crystal	space group	case	functional	remark	result
film of MgB2 (10-11) on BAs (100)	-	-	ML-r2SCAN+rVV10 with HSE06 band edges	this method failed a lab check	Schottky barrier Φn 1.48 eV
Hf4NiAuP2	Pm, No. 6	-	ML-r2SCAN	-	Drude plasma frequency 3.17 eV
amorphous Sb51Ge49	-	-	ML-r2SCAN	a learned potential made the glass	static k value 29.1
a-As27Ge25Se48	-	-	ML-r2SCAN+rVV10	a learned potential made the glass	per-atom formation energy -0.09 eV atom⁻¹
a-Al2O3-Y2O3-SiO2 (30.5 mol% SiO2 and 16.9 mol% Y2O3, balance Al2O3)	-	-	ML-r2SCAN with HSE06's shift	a learned potential made the glass; this method failed a lab check	estimated Tauc optical gap 6.07 eV
ZnO (10-10) contacted by RhSn	-	-	ML-r2SCAN with HSE06 band edges	this method failed a lab check	Schottky barrier Φn 0.05 eV
AlGaAs2 (110) contacted by Ti5Sn3	-	-	ML-r2SCAN	-	interface energy 0.18 J/m2
amorphous Hf72Si28 oxynitride with 60% N	-	-	ML-r2SCAN with HSE06's shift	a learned potential made the glass; this method failed a lab check	estimated Tauc optical gap 3.41 eV
a-Ge7Hf35P14Se44	-	-	ML-r2SCAN+rVV10	a learned potential made the glass	elastic modulus (E) 62 GPa
HfOsB2	Pnma, No. 62	-	ML-r2SCAN	-	B0 281 GPa
Ga2Fe2Ag2SnSe8	P21	-	ML-r2SCAN+rVV10	without LO-TO splitting	highest-frequency Γ mode without LO–TO splitting 268 cm⁻¹
β-Ga2O3 (-201) contacted by ZrCu5	-	-	ML-r2SCAN with HSE06 band edges	this method failed a lab check	Schottky barrier Φn -0.09 eV
monolayer InSe on Tl(10-10)	-	-	ML-r2SCAN+rVV10	-	unrelaxed work of separation W_sep 0.36 J/m2
a-Al0.92Nb0.05Ti0.03O1.565	-	-	ML-r2SCAN	a learned potential made the glass	static k value 9.6
Ag2MgSiS4	I-42m	(110) surface, from the bulk band edges	ML-r2SCAN	-	ionization potential (IP) 6.12 eV
La2YSc15Al8In4	P4/mmm	-	ML-r2SCAN	-	formation energy -0.45 eV atom⁻¹
Nb6AlVO16	P21, No. 4	-	ML-r2SCAN+U and HSE06	-	ε∞ 6.89
Mn2SiF8	C2/m, No. 12	-	ML-r2SCAN+U	-	hole eff. mass 14.8 mₑ
a-Zr0.72Al0.28OxNy (N/(N+O) = 0.49)	-	-	ML-r2SCAN+rVV10	a learned potential made the glass	mass density 5.04 g cm⁻³
Zn0.9375Cd0.0625S0.625Te0.375/Al0.25Ga0.75As0.375P0.625 heterostructure on a (001) GaAs substrate	-	-	ML-HSE06+SOC	this method failed a lab check	conduction band offset of Al0.25Ga0.75As0.375P0.625 with respect to Zn0.9375Cd0.0625S0.625Te0.375 0.04 eV
WIr deposited on Al2O3, with 4.5 O/nm² at the interface	-	-	ML-r2SCAN	a learned potential made the glass; this method failed a lab check	effective metal work function 5.05 eV
ordered Hf0.75Zr0.25O2	P-1, No. 2	V_Zr	ML-r2SCAN with HSE06 band edges	further charges may be stable	(+1/0) charge transition level above the VBM 0.77 eV
Ta0.9Hf0.1O2.45/Si gate stack	-	-	ML-r2SCAN with hybrid band edges	a learned potential made the glass; this method failed a lab check	conduction-edge offset (Ta0.9Hf0.1O2.45 relative to Si) 0.67 eV
monolayer MoSSe (S side down)/Al (110)	-	-	ML-r2SCAN+rVV10	-	unrelaxed work of separation W_sep 0.75 J/m2
NiP2O6 (nickel metaphosphate)	C2/c, No. 15	neutral V_O, oxygen chemical potential at its upper limit	ML-r2SCAN	-	defect formation energy 4.23 eV
Zr4Sn3	R-3m, No. 166	-	ML-r2SCAN	-	electron-phonon resistivity at 300 K 52 uOhm cm
Tl (0001)–CaO (110) (rock salt type) interface	-	-	ML-r2SCAN+rVV10	this method failed a lab check	interfacial work of separation 0.91 J/m2
amorphous Zn55Sn27Hf18 oxide	-	-	ML-r2SCAN+rVV10	a learned potential made the glass	mass density 6.82 g cm⁻³
Y3N2	R-3m, No. 166	(0001)-oriented surface	ML-r2SCAN	-	surface energy 1.06 J/m2
NdGeTaN4	P41, No. 76	-	ML-r2SCAN	-	formation energy -1.03 eV atom⁻¹
SnNb(AsO4)3	R3c, No. 161	-	ML-r2SCANh	-	estimated electronic band gap 4.63 eV
BeSe (beryllium selenide)	F-43m, No. 216	-	ML-r2SCAN	-	r2SCAN electronic dielectric constant 5.58